Calculated results with some random noise added

compound; case; functional; charge-conserving binding energy for B_Si(0) + Ga_Si(0) → B_Si–Ga_Si(0) [eV]
4H-SiC; one B atom in place of a host Si atom next to Ga on the Si sublattice; approximate HSE06; 0.51